Estimates for ideal, clean interfaces

crystal, functional, remark, W_sep [J m⁻²]
VN(100)/Zr₃Te(110) junction, estimated r2SCAN+rVV10, -, 3.21
P4/mmm CuAu(101) on Fm-3m Ac(111), estimated r2SCAN+rVV10, -, 2.62
LiI(100)/NaCl(100) junction, estimated r2SCAN+rVV10, -, 0.23
P-6m2 MoP(10-11) on Pnma BaCeO3(001), estimated r2SCAN+rVV10, this method failed a lab check: work of separation, 1.88
Se(101̄0)/In₂Ge₂O₇(010) junction, estimated r2SCAN+rVV10, -, 0.58
Ge(100)/CaMg₂Sb₂(0001) junction, estimated r2SCAN+rVV10, -, 0.96
Ti₃Ge(110)/MgSc₂S₄(100) junction, estimated r2SCAN+rVV10, this method failed a lab check: work of separation, 1.38
Pm-3m HoRh(111) on Im-3m Ta(100), estimated r2SCAN+rVV10, -, 4.3